Estimates, from a fitted model

For each compound: ML-estimated bulk modulus [GPa]; ML-estimated nanoindentation hardness [GPa]; ML-estimated Debye temperature [kelvin]; ML-estimated shear modulus [GPa]
Ba$_{2}$MoO$_{5}$: 64 4.46 313 34
Pd$_{0.96}$Te$_{0.61}$S$_{0.4}$As$_{0.03}$: 95 2.76 199 21
Pd$_{2}$Mo$_{3}$O: 283 8.3 390 100
Ta7S8: 157 7.0 315 76
Sm$_{0.98}$La$_{0.02}$PO$_{4}$: 138 6.9 491 62
Cs2Zn4SnS7: 35.9 2.01 238 18
Ga4Ni3Te4Cl15: 16.4 1.71 176 9
Mn0.945Fe0.105Te: 37.8 1.55 191 19